Every entry in this file is a machine-learned estimate of what the listed functional would return, not a calculated or measured result. Some random noise has been added.

ML-DFT-r2SCAN predicts the interface segregation energy (referenced to the dopant inside the semiconductor, negative if the best interface site attracts it) for O at an interstitial site at the boundary between Si(001) and a film of ScNiGa2 (relaxed from COD 1522446) (remark: an idealized interface) to be about -1.1 eV.
For reference, the ML-DFT-HSE06 incremental binding energy (separate cluster and interstitial minus the combined complex, all neutral) for Si-I containing Mn at an interstitial site attached to the vacancy-dopant cluster NV is 3.1 eV.
Property: interface segregation energy (referenced to the dopant inside the semiconductor, negative if the best interface site attracts it); system: Be at a site normally held by Si located at the SiGe(001)/LuSi boundary (remark: an idealized interface); ML-DFT-r2SCAN value: -1.5 eV.
For the neutral-interstitial binding energy for a cluster of three S substituted next to a vacancy in Si-I after capturing one Hf atom in an interstitial position, the ML-DFT-HSE06 value is about 2.31 eV.
The short answer is that the ML-DFT-HSE06 binding energy of the complex (neutral defects, energy released on pairing) for a complex of the vanadium interstitial and a La atom occupying a Ge lattice site in zinc-blende Si$_{0.5}$Ge$_{0.5}$ (ordered alloy structure) is 2.2 eV.
The entry for the Cu(111)-on-LiTaO3(10-10) (lithium niobate structure) interface carrying 2.8e14 atoms/cm² of Cl (remark: not checked against measurements) records the ML-DFT-r2SCAN interfacial work of separation (both surfaces relaxed, impurity retained by the one that binds it more strongly) as 0.2 J/m2.
